Machine-learning estimates, not calculations

Within ML-estimated r2SCAN+rVV10, a film of β-ThCl<sub>4</sub>(001) on cubic NaBr(100) is found to have a work of separation W<sub>sep</sub> of 0.3 J/m2.
Within ML-estimated r2SCAN+rVV10, a film of cubic NdB<sub>6</sub>(111) on trigonal Ta<sub>2</sub>C(01-11) is found to have a work of separation W<sub>sep</sub> of 2.8 J/m2.
Within ML-estimated r2SCAN+rVV10, a film of cubic NbC(100) on C11b TaNi<sub>2</sub>(001) is found to have a work of separation W<sub>sep</sub> of 4.2 J/m2.
Within ML-estimated r2SCAN+rVV10, F-43m NiMnSb(110) on Pa-3 MgTe2(110) (remark: this method failed a lab check: work of separation) is found to have a work of separation W<sub>sep</sub> of 1.6 J/m2.
a film of tetragonal Ni<sub>2</sub>B(110) on β-Ta<sub>2</sub>N(11-2-1) was studied in ML-estimated r2SCAN+rVV10, where its work of separation W<sub>sep</sub> equals 4.3 J/m2.
a film of CrSi2-type TaGe<sub>2</sub>(0001) on cubic BN(100) was studied in ML-estimated r2SCAN+rVV10 (remark: this method failed a lab check: work of separation), where its work of separation W<sub>sep</sub> equals 2.1 J/m2.
a film of NaCl-type LuN(100) on rhombohedral NaYS<sub>2</sub>(10-11) was studied in ML-estimated r2SCAN+rVV10, where its work of separation W<sub>sep</sub> equals 0.6 J/m2.
Within ML-estimated r2SCAN+rVV10, Ga(010) in contact with caesium chloride-structured RuSi(110) (remark: this method has passed no lab check, and failed one on pairs that react) is found to have a work of separation W<sub>sep</sub> of 2.4 J/m2.
a film of trigonal Sc<sub>2</sub>C(01-11) on trigonal SiTe<sub>2</sub>(0001) was studied in ML-estimated r2SCAN+rVV10, where its work of separation W<sub>sep</sub> equals 1.8 J/m2.
P63/mmc Ti2GaC(0001) on Fm-3m K2S(111) was studied in ML-estimated r2SCAN+rVV10 (remark: this method failed a lab check: work of separation), where its work of separation W<sub>sep</sub> equals 0.4 J/m2.
a film of rhombohedral CaCN<sub>2</sub>(11-20) on cubic C(111) was studied in ML-estimated r2SCAN+rVV10, where its work of separation W<sub>sep</sub> equals 1.2 J/m2.
Within ML-estimated r2SCAN+rVV10, a film of tetragonal Pd<sub>4</sub>S(100) on A15 Nb<sub>3</sub>Te(111) is found to have a work of separation W<sub>sep</sub> of 4.2 J/m2.
a film of L12 ThRh<sub>3</sub>(110) on orthorhombic LaRh(111) was studied in ML-estimated r2SCAN+rVV10, where its work of separation W<sub>sep</sub> equals 3.2 J/m2.
Within ML-estimated r2SCAN+rVV10, a film of α-Tl(10-11) on hexagonal PtSn(10-10) is found to have a work of separation W<sub>sep</sub> of 1.3 J/m2.
a film of trigonal Ce<sub>2</sub>N<sub>2</sub>Se(01-11) on monoclinic As<sub>2</sub>Te<sub>3</sub>(001) was studied in ML-estimated r2SCAN+rVV10, where its work of separation W<sub>sep</sub> equals 0.7 J/m2.
Within ML-estimated r2SCAN+rVV10, a film of monoclinic ZrTe<sub>3</sub>(001) on tetragonal Th<sub>2</sub>N<sub>2</sub>Te(103) (remark: this method failed a lab check: work of separation) is found to have a work of separation W<sub>sep</sub> of 0.6 J/m2.
a film of cubic HoTe(100) on SiC(100) [F-43m] was studied in ML-estimated r2SCAN+rVV10 (remark: this method failed a lab check: work of separation), where its work of separation W<sub>sep</sub> equals 2.7 J/m2.
a film of t-HfO<sub>2</sub>(100) on cubic RbI(100) was studied in ML-estimated r2SCAN+rVV10, where its work of separation W<sub>sep</sub> equals 0.7 J/m2.
Within ML-estimated r2SCAN+rVV10, a film of monoclinic LaNbO<sub>4</sub>(010) on SiC(110) [F-43m] is found to have a work of separation W<sub>sep</sub> of 1.6 J/m2.
Within ML-estimated r2SCAN+rVV10, Fm-3m TmN(100) on P42/mnm ZnSb2O6(100) is found to have a work of separation W<sub>sep</sub> of 1.4 J/m2.
a film of α-Al(110) on palmierite-type Sr<sub>3</sub>V<sub>2</sub>O<sub>8</sub>(0001) was studied in ML-estimated r2SCAN+rVV10 (remark: this method failed a lab check: work of separation), where its work of separation W<sub>sep</sub> equals 0.7 J/m2.
a film of tetragonal TiAl(001) on tetragonal ZrAl<sub>3</sub>(001) was studied in ML-estimated r2SCAN+rVV10, where its work of separation W<sub>sep</sub> equals 5 J/m2.
a film of ζ-Fe2N-type W<sub>2</sub>C(101) on hexagonal TaB<sub>2</sub>(10-12) was studied in ML-estimated r2SCAN+rVV10, where its work of separation W<sub>sep</sub> equals 4.8 J/m2.
P6222 CrSi2(10-10) on Fm-3m CaS(100) was studied in ML-estimated r2SCAN+rVV10, where its work of separation W<sub>sep</sub> equals 1 J/m2.